Machine-learning estimates for known or invented materials (not first-principles results):

Task: estimate the ML-r²SCAN+U+rVV10 result for Mg2VBr6 (space group I4/mmm).
Answer: hole effective mass mp* 11.4 m_0

Q: What does ML-r2SCAN give for the (0001) face of LaTlGe (space group P-3m1)?
A: The workfunction is 3.59 eV.